Estimated by a model fitted to DFT

| Compound | Functional | Remark | Ideal work of separation (W<sub>sep</sub>) [J/m²] |
|---|---|---|---|
| cubic Li<sub>2</sub>S(110)/cubic SrZrO<sub>3</sub>(100) junction | estimated r2SCAN+rVV10 | - | 0.93 |
| Pm-3m ScRh3(100) on F-43m TmNiSb(100) | estimated r2SCAN+rVV10 | this method failed a lab check: work of separation | 3.52 |
| tetragonal Hf<sub>2</sub>Si(101)/fcc Rh(110) junction | estimated r2SCAN+rVV10 | - | 5.33 |
| cubic ScAl<sub>3</sub>(100)/cubic LaPb<sub>3</sub>(110) junction | estimated r2SCAN+rVV10 | - | 1.58 |